Estimates for ideal, clean interfaces

Task: estimate the ML-estimated r2SCAN+rVV10 result for Fm-3m ScSb(100) on P4/nmm BiOF(001) (remark: this method failed a lab check: work of separation).
Answer: work of separation (WoS) 0.71 J m⁻²

Q: What does ML-estimated r2SCAN+rVV10 give for the orthorhombic TiSi (110)/wolframite InNbO₄ (110) interface (remark: this method failed a lab check: work of separation)?
A: The work of separation (WoS) is 1.64 J m⁻².

Task: estimate the ML-estimated r2SCAN+rVV10 result for the trigonal Te (10-10)/orthorhombic CuSbS₂ (100) interface.
Answer: work of separation (WoS) 0.28 J m⁻²

Task: estimate the ML-estimated r2SCAN+rVV10 result for Cmcm CaAg(001) on Pm-3m ZrRu(100).
Answer: work of separation (WoS) 2.86 J m⁻²

Task: estimate the ML-estimated r2SCAN+rVV10 result for a V (110)/TiAl-terminated Ti₃AlC (001) stack (remark: this method has passed no lab check, and failed one on pairs that react).
Answer: interfacial cleavage energy 3.87 J m⁻²

Task: estimate the ML-estimated r2SCAN+rVV10 result for the β-PbF₂ (111)/rhombohedral B₆P (01-12) interface.
Answer: work of separation (WoS) 1.77 J m⁻²

Q: What does ML-estimated r2SCAN+rVV10 give for the fcc Pd (111)/hexagonal Ti (0001) interface?
A: The work of separation (WoS) is 5.71 J m⁻².

Task: estimate the ML-estimated r2SCAN+rVV10 result for the α2-Ti₃Al (0001)/tetragonal Ta₅Si₃ (101) interface.
Answer: work of separation (WoS) 4.36 J m⁻²

Q: What does ML-estimated r2SCAN+rVV10 give for the orthorhombic NiGe (101)/rhombohedral KYS₂ (10-14) interface (remark: this method failed a lab check: work of separation)?
A: The work of separation (WoS) is 1.08 J m⁻².

Task: estimate the ML-estimated r2SCAN+rVV10 result for P6/mmm LaGa2(10-11) on P213 PtAl(110).
Answer: work of separation (WoS) 2.6 J m⁻²

Task: estimate the ML-estimated r2SCAN+rVV10 result for the orthorhombic LaInO₃ (100)/orthorhombic RuSb₂ (010) interface.
Answer: work of separation (WoS) 1.01 J m⁻²

Task: estimate the ML-estimated r2SCAN+rVV10 result for a Ni (001)/4H-structured SiC (10−10) stack (remark: this method failed its lab check).
Answer: interfacial cleavage energy 3.84 J m⁻²

Task: estimate the ML-estimated r2SCAN+rVV10 result for the CsCl-type NdZn (111)/orthorhombic In₄Te₃ (010) interface (remark: this method failed a lab check: work of separation).
Answer: work of separation (WoS) 1.42 J m⁻²

Task: estimate the ML-estimated r2SCAN+rVV10 result for the tetragonal FePt (101)/cubic GaN (110) interface (remark: this method failed a lab check: work of separation).
Answer: work of separation (WoS) 2.26 J m⁻²

Task: estimate the ML-estimated r2SCAN+rVV10 result for the L21 Co₂FeAl (111)/D03 LaMg₃ (111) interface.
Answer: work of separation (WoS) 3.24 J m⁻²

Q: What does ML-estimated r2SCAN+rVV10 give for the trigonal Er₂O₂Se (0001)/hexagonal ZnO (0001)B interface?
A: The work of separation (WoS) is 1.61 J m⁻².